Please note that all values here are machine-learned estimates of the indicated method's results, not actual calculations or measurements. Some random noise has been added.

As for a complex of interstitial Ti and interstitial vanadium in α-Ge, the binding energy (positive if they attract) (between neutral defects) with ML-predicted HSE comes out at 1.5 eV.
Based on ML-predicted HSE, the complex binding energy (neutral pair from neutral constituents, energy released on pairing) for Na on Si's site next to Sb on Ge's site in zinc-blende SiGe (F-43m, an ordered alloy) is estimated at 2.0 eV.
Q: What is the ML-predicted HSE binding energy (positive if they attract) (between neutral defects) for zirconium on the silicon site complexed with chromium at an interstitial site in zinc blende Si0.5Ge0.5 (compositionally ordered alloy)? A: about 0.8 eV.
Entry for an interstitial S atom attached to a vacancy whose nearest neighbours include three Sn in Si: ML-predicted HSE capture energy (drop in energy on adding one neutral interstitial to the neutral cluster) = about 3.6 eV.
Note on Br at a substitutional site paired with interstitial Pd (Br_Si–Pd_i) in diamond cubic Si (#227): binding energy (neutral pair from neutral constituents, energy cost of separating the pair) with ML-predicted HSE is 1.51 eV.
Checked the ML-predicted HSE total binding energy (energy released on assembling the neutral cluster from isolated neutral defects) for a vacancy decorated with two S and one Se on adjacent substitutional sites in diamond cubic Si (Fd-3m) and got about 7.8 eV.
[ML-predicted HSE] The binding energy of the complex (neutral pair from neutral constituents, isolated defects minus complex) for Cd_Ge–Hf_i in α-Ge is 1.7 eV.
Using ML-predicted HSE, we find that the interstitial binding energy (relative to the existing neutral cluster and a distant neutral interstitial, positive if bound) for a single C interstitial held at the dopant-decorated vacancy Al4V in diamond cubic Si (Fd-3m) is 4.8 eV.
For the total binding energy (energy released on assembling the neutral cluster from isolated neutral defects) for a vacant site bordered by two Te and two Be in substitutional positions in diamond cubic Si, the ML-predicted HSE value is 9.17 eV.
For the chromium–indium complex (CrGe–InGe) in diamond-cubic germanium (Fd-3m), the pair binding energy (> 0 is attractive) for neutral pair from neutral constituents at the ML-predicted HSE level of theory is 0.63 eV.
ML-predicted HSE predicts the Eb for neutral defects (isolated defects minus complex) for a Ni interstitial defect adjacent to a Mn interstitial defect in zinc blende Si0.5Ge0.5 (#216, ordered alloy) to be 1.1 eV.
The ML-predicted HSE number for the binding energy for neutral defects (positive means attraction) of a pair made of a Ru substitutional on Ge and an interstitial Au atom in zinc blende SiGe (chemically ordered alloy) is 1.5 eV.
Checked the ML-predicted HSE interstitial-to-cluster binding energy for Pt at an interstitial site bound to a cluster of four Bi substituted next to a vacancy in diamond-cubic Ge (Fd-3m) (remark: all defects neutral) and got 0.88 eV.
